fluorite-type GdH2 by ML-r2SCAN → plasma energy 3.77 eV
Nb [Im-3m], dilute Cu solute by ML-r2SCAN → solution energy relative to the elemental solute 0.46 eV
(SrO)0.571(SiO2)0.286(Y2O3)0.143 glass by an ML model of a learned potential → mass density (ρ) 4.21 g/cm^3
Cr-Ni-Pd compound Cr3Ni3Pd [Cmmm] by ML-r2SCAN → ΔHf 0.02 eV atom⁻¹
La21AsBr8O29 [Pm] by ML-r2SCAN+rVV10 → modulus of rigidity 28.8 GPa
CdGeTeSe [P3m1] by ML-r2SCAN+rVV10 (remark: without LO-TO splitting) → ω_max(Γ) 196 1/cm
CaZr0.5Hf0.5O3/BaSnO3 interface grown on SrZrO3(001) by an ML model of a dielectric-dependent hybrid + spin-orbit coupling (remark: this method failed a lab check) → valence-band edge of CaZr0.5Hf0.5O3 above that of BaSnO3 0.12 eV
HfTaB2N [R3m] by ML-r2SCAN → bulk elastic modulus 297 GPa
β-NaFeO2, (010) facet, from the bulk band edges by ML-r2SCAN → ionization potential 5.49 eV
rhombohedral GaF3(10-14)/cubic NaBr(100) junction by ML-r2SCAN+rVV10 with HSE06 band edges → valence-band edge of GaF3 above that of NaBr -4.41 eV
TcWO4 [P21/c], (010) surface by ML-r2SCAN+U → ionization potential 5.46 eV
rhombohedral B6P(0001)/cubic K2Se(110) junction by ML-r2SCAN+rVV10 with HSE06 band edges → valence-band edge of B6P above that of K2Se 0.82 eV
fcc Hf, (110) facet by ML-r2SCAN → E_vac − EF 3.48 eV
amorphous Ti57Si28Al11Y4 oxide by an ML model of a learned potential → mass density (ρ) 3.49 g/cm^3
Ba4AsS2 [Cmcm] by ML-r2SCAN+rVV10 → modulus of rigidity 17.3 GPa
Pb4Se3S [P4/mmm] by ML-r2SCAN+rVV10 → modulus of rigidity 30.7 GPa
Na4LiAlO4 [P-1] by ML-r2SCAN → ΔHf -2.09 eV atom⁻¹
Ca2HgF6 (calcium mercury fluoride) [Cmce] by ML-r2SCAN → ΔHf -3.40 eV atom⁻¹
Sc6Sn5Se [C2/m] by ML-r2SCAN → modulus of rigidity 32.8 GPa
RbBa2TaO5 [Immm], (101) surface, from the bulk band edges by ML-r2SCAN → ionization potential 3.58 eV
LaScO3/K0.5Na0.5Ta0.25Nb0.75O3 interface grown on Ba0.5Pb0.5TiO3(001) by an ML model of a dielectric-dependent hybrid + spin-orbit coupling (remark: this method failed a lab check) → valence-band edge of LaScO3 above that of K0.5Na0.5Ta0.25Nb0.75O3 -0.02 eV
YTi2Cr3N2O7 [C2/c] by ML-r2SCAN → conduction-band effective mass 2.54 m0
Ba2AlNbO6 (barium aluminum niobium oxide) [P63/mmc] by ML-r2SCAN → effective mass (holes) 2.10 m0
LiAlP2Se6 [P-31c], (0001) facet by ML-r2SCAN → ionization potential 6.27 eV